Surrogate-model predictions

We ran ML-r2SCAN+rVV10 on PtTeSe in C2/m, no. 12 and found that its interband ε2 (1.5 eV) is 23.7.